Surrogate-model predictions

Co on the C site paired with a C vacancy in the 0 charge state in 4H-SiC was studied in estimated r2SCAN, where its hopping barrier for long-range diffusion equals 4.12 eV.